# Learned estimates of DFT results for real and hypothetical materials (not calculations)

AuRh4Cu7Zn22 in C2/m was studied in ML-r²SCAN, where its estimated band gap equals 0.00 eV.